Within ML-HSE06 with spin–orbit coupling, the InAs₁₋ₓPₓ (x = 0.6875)/In₀.₆₈₇₅Al₀.₃₁₂₅As₀.₅P₀.₅ heterojunction (substrate: InP(001)) (remark: this method failed a lab check) is found to have an electron barrier from the first layer into the second of 0.34 eV.
rhodium gallium oxide (RhGaO₃) in R3̄c (at 300 K) was studied in ML-r2SCAN, where its isotopically pure lattice thermal conductivity equals 24.5 W/(m K).
Within ML-r2SCAN+rVV10, orthorhombic W₂C (101) deposited on cubic Cu₃VS₄ (110) (remark: this method failed a lab check) is found to have a work of separation of 2.46 J/m².
Within ML-r2SCAN, MnCuTeO₆ in P4₂nm is found to have a formation energy of -1.23 eV/atom.
amorphous As₂₇Te₂₉Se₄₄ (at.%) was studied in ML-r2SCAN+rVV10 (remark: a learned potential made the glass), where its formation energy equals 0.03 eV/atom.
amorphous Co₅₀B₁₃N₃₁H₆ (at.%, mass density 2.279 g cm⁻³) was studied in ML-r2SCAN+rVV10 (remark: a learned potential made the glass), where its Young's modulus equals 173 GPa.
Within ML-r2SCAN, intermetallic Ag₃Au₄Ru₄ in R3̄m is found to have a formation energy of 0.09 eV/atom.
the fcc Au (100)/trigonal La₂O₃ (0001) contact was studied in ML-r2SCAN+rVV10 with HSE06 band edges (remark: this method failed a lab check), where its electron barrier equals 3.02 eV.